a-Ga6C84H10 (at.%, 2.324 g/cm3)
functional: ML-r2SCAN+rVV10
remark: a learned potential made the glass
Young's modulus: 267 GPa

SrAu3Al4 [R3]
functional: ML-PBEsol
shear modulus: 41.4 GPa

Hf5Pd4Ag [P4/mmm]
functional: ML-r2SCAN
shear modulus: 40.3 GPa

Li2P2Pt2Rh2O13 [P2_1/m], Eu atom occupying a Pt lattice site
functional: an ML model of the study of a defect (r2SCAN, against HSE06's band edges)
remark: further charges may be stable
defect's formation energy in mid-gap, under the growth that favours it: 1.80 eV

cubic double perovskite Pb2MgWO6
functional: ML-r2SCAN
bulk modulus: 149 GPa

In0.0625Al0.5Ga0.4375As/AlAs0.6875Sb0.3125 on GaAs0.25P0.75(001)
functional: ML-HSE06 + spin-orbit coupling
remark: this method failed a lab check
electron barrier from the first layer into the second: -0.43 eV

Mg2RhIr [Fm-3m], (110) surface
functional: ML-PBEsol
work function: 4.44 eV

ZrNbS4 bilayer
functional: ML-r2SCAN+rVV10
remark: this method failed a lab check
work of separation: 0.328 J/m²

KAs (001)/hexagonal CuI (10-10)
functional: ML-r2SCAN+rVV10
remark: this method failed a lab check
work of separation: 0.48 J/m²

FePd (001)/cubic perovskite SrSiO3 (110)
functional: ML-r2SCAN+rVV10
remark: this method failed a lab check
work of separation: 1.57 J/m²

Be2ZnPo3 [Fdd2]
functional: ML-r2SCAN
energy of formation: -0.21 eV per atom

crystalline Ru3Pt–a-HfO2 interface
functional: ML-r2SCAN
remark: a learned potential made the glass
unrelaxed work of separation: 1.49 J/m²

a-Y2O3–SiO2–Al2O3 (33.8 mol% Y2O3, 49.6 mol% SiO2, 16.5 mol% Al2O3)
functional: ML-r2SCAN
remark: a learned potential made the glass
static dielectric constant: 11.1

SrF2 (102) [Pnma]
functional: ML-r2SCAN
ionization potential: 7.92 eV

Ca2La2O5 [P2_1/c]
functional: ML-HSE06
predicted band gap: 4.98 eV

La3O3Zr [R-3]
functional: ML-r2SCAN
energy of formation: -2.56 eV per atom

Cu2ScBiO4 [P-3m1]
functional: ML-r2SCAN
hole mass: 1.87 m_e

NiTe2/1L-BiOI contact
functional: ML-r2SCAN+rVV10
unrelaxed work of separation: 0.24 J/m²

ZrNb2 [P6/mmm]
functional: ML-r2SCAN, from the Fermi surface
mean plasma frequency: 5.23 eV

a-Y2O3–HfO2 (69.5 mol% Y2O3, 30.5 mol% HfO2)
functional: ML-r2SCAN+rVV10
remark: a learned potential made the glass
Young's modulus: 118 GPa

Y3GaO [Cmcm], (010) surface
functional: ML-RPBE
adsorption energy of H by RPBE: -0.94 eV

a-Al2O3–SiO2–MgO (35.1 mol% Al2O3, 52.7 mol% SiO2, 12.2 mol% MgO)
functional: an ML model of a learned potential
density: 2.59 g/cm³

Ca2YNi3Rh6C3 [P4/mmm]
functional: ML-r2SCAN
predicted band gap: 0.00 eV

a-Si0.43Ta0.29Sr0.28O1.09N0.51
functional: an ML model of a learned potential
density: 4.94 g/cm³

LuAl2Si2 [P-3m1]
functional: ML-r2SCAN
resistivity at 300 K: 13.7 μΩ cm

U2Ir3Ga [P63/mmc]
functional: ML-r2SCAN
bulk modulus: 197 GPa

Ca3In12Ga2PtO20 [P-1]
functional: ML-r2SCAN
energy of formation: -1.91 eV per atom

H20C21S2O6 [P2_1], S-on-C antisite, defect formation energy minimized over growth conditions
functional: ML-r2SCAN with HSE06 band edges
remark: further charges may be stable
formation energy with Fermi level in mid gap: 0.57 eV

Ag2CdSiTe2O2 [C2], (31-1) surface
functional: ML-r2SCAN
ionization potential: 5.38 eV

R-3m LaCuO2(01-12) on F-43m NbFeSb(110), fit 2
functional: ML-r2SCAN+rVV10
remark: this method failed a lab check
work of separation: 1.54 J/m²

ScAlZn15SnIr2 [Pmm2]
functional: ML-PBEsol + spin-orbit coupling
resistivity at 300 K: 33.6 μΩ cm

β-(AlxGa1−x)2O3 (x = 0.25)/β-(AlxGa1−x)2O3 (x = 0.625) heterojunction (substrate: β-AlGaO3(−201))
functional: an ML model of a dielectric-dependent hybrid + spin-orbit coupling
remark: this method failed a lab check
electron barrier from the first layer into the second: 0.73 eV